In place of calculations or measurements, all entries below give a machine-learned model's estimate of what the named method would yield. Some random noise has been added.

The predicted binding energy Eb for neutral pair from neutral constituents (> 0 is attractive) for Se(O)-Fe(i) in alpha-Al2O3, using ML-HSE06, is -0.3 eV.
The ML-HSE06 value of the defect-defect binding energy for an added copper atom on top of the layer adjacent to an added tungsten atom on top of the layer in ML molybdenum ditelluride (remark: all defects neutral) is about 0.9 eV.
Here the binding energy for neutral defects (> 0 is attractive) for O_Si–Cu_i in diamond cubic Si is given by ML-HSE06 as 1.6 eV.
Here the total vacancy-dopant binding energy for a vacant site bordered by three C in substitutional positions in diamond cubic Si (Fd-3m) (remark: all defects neutral) is given by ML-HSE06 as 1.4 eV.
For zinc(0001) bonded to alumina(0001) (corundum structure) with 11.5 nitrogen atoms per square nanometre in between (remark: this method failed a lab check: a work of adhesion's change between two substrates), ML-r²SCAN+rVV10 gives the relaxed work of separation (impurity left on the energetically preferred surface) as about 1.3 J/m^2.
With ML-r2SCAN, the relaxed separation work for tungsten(110) on Si-terminated titanium silicon carbide (0001) (312 MAX type) with chlorine impurities at 7.4e14 cm⁻² trapped beneath the film (remark: not checked against measurements) is 0.0 J/m^2.
The ML-r2SCAN value of the relaxed separation work (lower of the values for leaving the impurity on the film or on the substrate) for the interface between niobium(110) and lanthanum scandate (010) (orthorhombic perovskite type) containing 9.2e14 atoms/cm² of chlorine (remark: not checked against measurements) is 0.5 J/m^2.
In this work, the binding energy (positive if they attract) (between neutral defects) for Ba at a substitutional site next to Zn at a substitutional site in Ge at the ML-HSE06 level is 1.6 eV.
Here the complex binding energy for neutral pair from neutral constituents (isolated defects minus complex) for a vacancy of Ti next to Sb on Sr's site in tetragonal SrTiO3 (I4/mcm) is given by ML-HSE06 as about 4.7 eV.
The short answer is that the ML-r2SCAN segregation energy (best interface site versus semiconductor bulk, negative values favour pile-up) for one magnesium atom in place of a host Si atom at the interface that silicon(100) forms with scandium (remark: an idealized interface) is about -3.16 eV.
For the binding energy (positive if they attract) (between neutral defects) for the vacancy-sulfur pair (VAs–SAs) in cubic boron arsenide, the ML-HSE06 value is 0.72 eV.
If you need the E_bind for neutral pair from neutral constituents (energy released on pairing) for a Br dopant on a N site adjacent to an interstitial Hf atom (Br_N–Hf_i) in β-trisilicon tetranitride (P6_3/m), ML-HSE06 gives -1.01 eV.
For the N_Si substitutional defect at the a-Al0.6Ti0.4O1.7/silicon(100) interface (remark: an idealized interface; a learned potential made the glass), the ML-r2SCAN energy of segregation (dopant at the optimal interface site minus dopant in the semiconductor) is -1.9 eV.
